At the ML-r2SCAN+rVV10 level, single-layer SnS supported on PtTe$_2$ shows a work of separation without relaxation of 0.4 J m⁻².

According to ML-r2SCAN+rVV10, bilayer VFeSe$_3$ (remark: this method failed a lab check) has a work of adhesion of 0.33 J m⁻².

According to ML-r2SCAN+rVV10 with HSE06 band edges, single-layer Bi$_2$Te$_3$ supported on TiTe$_2$ (remark: this method failed a lab check) has an E$_c$ − E$_F$ at the interface of -0.1 eV.

At the ML-r2SCAN+U level, Ba4Sm2WMoO12 (C2) shows a m$_h$ of 6 m0.